Neural-network predictions for real and hypothetical materials (not calculations):

[ML-r²SCAN+rVV10] Sr5H10ClNO in P212121: electron effective mass m* = 1.47 mₑ
[ML-r²SCAN+rVV10] a-GaSiWSnOx (Ga:Si:W:Sn = 37:28:21:14) (remark: a learned potential made the glass): density ρ = 4.57 g/cm³
[ML-r²SCAN with hybrid band edges] amorphous Zr0.7La0.3O1.13N0.48 on InAlAs2 (remark: a learned potential made the glass; this method failed a lab check): conduction-edge offset (Zr0.7La0.3O1.13N0.48 minus InAlAs2) = 1.12 eV
[an ML model of the study of adsorption in HSE06 (starting from r²SCAN's structures)] Ga5P3Te3(010) surface in Pmm2: HSE06 adsorption energy of S = -0.21 eV
[ML-r²SCAN+rVV10 with HSE06 band edges] Pnma CaTiO3(010) on P3121 AlPO4(10-10): valence-band edge of CaTiO3 above that of AlPO4 = 3.09 eV
[ML-r²SCAN+U+rVV10] K3NaNi4Si4O14 in P312: formation energy = -2.33 eV per atom
[ML-HSE06 + SOC] interface of Zn0.125Cd0.875S0.1875Se0.5Te0.3125 with Hg0.5Cd0.375Mg0.125S0.5625Te0.4375 (substrate: InP(001)) (remark: this method failed a lab check): conduction-band edge of Hg0.5Cd0.375Mg0.125S0.5625Te0.4375 above that of Zn0.125Cd0.875S0.1875Se0.5Te0.3125 = -0.40 eV
[ML-r²SCAN+U] W3UO6 in C2/c: incompressibility = 175 GPa